Estimated by a model fitted to DFT

{"formula": "δ-NbN(100)/rhombohedral RbHoS2(11-20)", "xc": "surrogate r²SCAN+rVV10", "remark": "this method failed a lab check: work of separation", "work of separation [J/m²]": 0.8}
{"formula": "trigonal Ni2In3(10-10)/CsCl-type PrCd(100)", "xc": "surrogate r²SCAN+rVV10", "work of separation [J/m²]": 2.6}
{"formula": "cubic LaPb3(111)/hexagonal CdS(10-10)", "xc": "surrogate r²SCAN+rVV10", "remark": "this method failed a lab check: work of separation", "work of separation [J/m²]": 0.8}
{"formula": "MoSi2-type TaNi2(112)/CrB-type TaB(010)", "xc": "surrogate r²SCAN+rVV10", "work of separation [J/m²]": 6.2}
{"formula": "Ba(110) in contact with TiAl-ended Ti3AlN(111)", "xc": "surrogate r²SCAN+rVV10", "remark": "this method has passed no lab check, and failed one on pairs that react", "work of separation [J/m²]": 1.7}
{"formula": "tetragonal NbTe4(110)/hexagonal Ru(0001)", "xc": "surrogate r²SCAN+rVV10", "work of separation [J/m²]": 2}
{"formula": "α-Ti2Se(010)/trigonal Er2O2Se(0001)", "xc": "surrogate r²SCAN+rVV10", "remark": "this method failed a lab check: work of separation", "work of separation [J/m²]": 1.9}
{"formula": "monoclinic As2Te3(001)/trigonal MgI2(0001)", "xc": "surrogate r²SCAN+rVV10", "work of separation [J/m²]": 0.2}
{"formula": "fcc Au(110)/SiO2(100) [I-42d]", "xc": "surrogate r²SCAN+rVV10", "remark": "this method failed a lab check: work of separation", "work of separation [J/m²]": 1.6}
{"formula": "fluorite-type NiSi2(111)/fluorite-type HgF2(111)", "xc": "surrogate r²SCAN+rVV10", "remark": "this method failed a lab check: work of separation", "work of separation [J/m²]": 2.1}
{"formula": "La(001) in contact with LaAlO3(10−10)", "xc": "surrogate r²SCAN+rVV10", "remark": "this method failed a lab check: a work of adhesion's change between two substrates", "work of separation [J/m²]": 1.3}
{"formula": "AuCu3-type TmIn3(110)/orthorhombic FeAl6(100)", "xc": "surrogate r²SCAN+rVV10", "work of separation [J/m²]": 2}